Within ML-HSE06 + SOC, Zn0.375Cd0.625S0.0625Se0.9375/InAs0.8125P0.1875 on AlAs(001) (remark: this method failed a lab check) is found to have a valence band step from the second layer to the first layer of -0.9 eV.
Within ML-HSE06 + SOC, the Al<sub>0.8125</sub>Ga<sub>0.1875</sub>As<sub>0.9375</sub>Sb<sub>0.0625</sub>–Cd<sub>x</sub>Mg<sub>1−x</sub>S (x = 0.0625) heterointerface (substrate: AlAs<sub>0.9375</sub>Sb<sub>0.0625</sub>(001)) (remark: this method failed a lab check) is found to have a valence band step from the second layer to the first layer of 2.3 eV.
Within ML-HSE06 + SOC, AlAs0.4375Sb0.5625/GaAs0.0625Sb0.9375 on InAs(001) (remark: this method failed a lab check) is found to have a valence band step from the second layer to the first layer of -0.6 eV.
Within ML-HSE06 + SOC, In0.5625Al0.4375As/In0.5Al0.5As0.9375P0.0625 on InP(001) (remark: this method failed a lab check) is found to have a valence band step from the second layer to the first layer of 0.1 eV.
Within ML-HSE06 + SOC, the Al<sub>x</sub>Ga<sub>1−x</sub>As (x = 0.25)–AlAs heterointerface (substrate: GaAs(001)) (remark: this method failed a lab check) is found to have a valence band step from the second layer to the first layer of 0.4 eV.
Within ML-HSE06 + SOC, In0.5625Ga0.4375As/In0.5Al0.5As0.5Sb0.5 on InAs(110) (remark: this method failed a lab check) is found to have a valence band step from the second layer to the first layer of 0.0 eV.
the Al<sub>x</sub>Ga<sub>1−x</sub>As (x = 0.375)–Ge heterointerface (substrate: GaAs(110)) was studied in ML-HSE06 + SOC (remark: this method failed a lab check), where its valence band step from the second layer to the first layer equals -0.8 eV.
the GaAs<sub>1−x</sub>Sb<sub>x</sub> (x = 0.125)–AlP<sub>1−x</sub>Sb<sub>x</sub> (x = 0.5625) heterointerface (substrate: AlAs<sub>0.25</sub>Sb<sub>0.75</sub>(001)) was studied in ML-HSE06 + SOC (remark: this method failed a lab check), where its valence band step from the second layer to the first layer equals 0.4 eV.
Within ML-HSE06 + SOC, the In<sub>0.3125</sub>Al<sub>0.6875</sub>As<sub>0.6875</sub>Sb<sub>0.3125</sub>–Al<sub>0.9375</sub>Ga<sub>0.0625</sub>As<sub>0.1875</sub>Sb<sub>0.8125</sub> heterointerface (substrate: InP(110)) (remark: this method failed a lab check) is found to have a valence band step from the second layer to the first layer of -0.3 eV.
the Al<sub>0.375</sub>Ga<sub>0.625</sub>As<sub>0.4375</sub>P<sub>0.5625</sub>–Al<sub>0.8125</sub>Ga<sub>0.1875</sub>As<sub>0.75</sub>P<sub>0.25</sub> heterointerface (substrate: GaAs<sub>0.5625</sub>P<sub>0.4375</sub>(001)) was studied in ML-HSE06 + SOC (remark: this method failed a lab check), where its valence band step from the second layer to the first layer equals 0.1 eV.
Within ML-HSE06 + SOC, the Si<sub>1−x</sub>Ge<sub>x</sub> (x = 0.65625)–Si<sub>1−x</sub>Ge<sub>x</sub> (x = 0.25) heterointerface (substrate: Si(001)) (remark: this method failed a lab check) is found to have a valence band step from the second layer to the first layer of 0.4 eV.
the In<sub>0.625</sub>Ga<sub>0.375</sub>As<sub>0.8125</sub>P<sub>0.1875</sub>–Cd<sub>0.6875</sub>Mg<sub>0.3125</sub>S<sub>0.75</sub>Te<sub>0.25</sub> heterointerface (substrate: InP(001)) was studied in ML-HSE06 + SOC (remark: this method failed a lab check), where its valence band step from the second layer to the first layer equals 0.7 eV.